C14H10N10 (#2) by ML-r²SCAN+rVV10 => distance to the next valence band 0.019 eV
K2NaAg3As2 (Pm) by ML-r²SCAN+rVV10 => distance to the next valence band 0.071 eV